Machine-learning estimates, not calculations

The v_O-Cuᵢ complex in m-hafnia was studied in ML-HSE06, where its binding energy (positive if they attract) (Fermi level at the conduction band's bottom) equals 1.47 eV.

The Ge_Si-Lu_Si complex in hafnon (hafnium silicate) was studied in surrogate HSE06, where its binding energy (positive if they attract) (Ge_Si(0) + Lu_Si(0) → Ge_Si–Lu_Si(0)) equals 0.06 eV.

Within surrogate HSE06, the Ru_Si-Nᵢ complex in zinc blende Si₀.₅Ge₀.₅ (space group F4̄3m) (chemically ordered alloy) is found to have a binding energy (positive if they attract) (Fermi level at mid-gap) of 1.08 eV.

Fe on Ga's site next to Mg on Ga's site in CuAu-I ordered InGaAs2 (space group P-4m2) (an ordered alloy) was studied in surrogate HSE06, where its binding energy (positive if they attract) (Fe_Ga(0) + Mg_Ga(-1) + h⁺ → Fe_Ga–Mg_Ga(0)) equals 0.16 eV.

The Cl_N-F_N complex in disilicon dinitride oxide (space group Cmc2₁) was studied in estimated HSE06, where its binding energy (positive if they attract) (between neutral defects) equals 1.14 eV.

Within estimated HSE06, Re on Ga's site next to Sn on Ga's site in InGaZnO4 (space group P2/m) (an ordered alloy) is found to have a binding energy (positive if they attract) (between neutral defects) of 0.02 eV.

Within ML-predicted HSE06, P on Si's site next to interstitial Co in 4H-SiC (space group P63mc) is found to have a binding energy (positive if they attract) (P_Si(+1) + Co_i(-1) → P_Si–Co_i(0)) of 0.84 eV.

Within ML-estimated HSE06, the Li_Zn-Fᵢ complex in wurtzite zinc oxide (space group P6₃mc) is found to have a binding energy (positive if they attract) (between neutral defects) of 1.51 eV.